## a-Co86Nb10Fe4 (at.%)
ML-r2SCAN results
remark: a learned potential made the glass
density ρ: 8.87 g/cm³

## amorphous Co66B27W7
ML-r2SCAN results
remark: a learned potential made the glass
density ρ: 9.43 g/cm³

## glassy (ZnO)0.53(SiO2)0.24(WO3)0.15(SnO2)0.08
ML-r²SCAN+rVV10 results
remark: a learned potential made the glass
density ρ: 5.13 g/cm³

## glassy (La2O3)0.538(MgO)0.462
ML-r²SCAN+rVV10 results
remark: a learned potential made the glass
density ρ: 5.63 g/cm³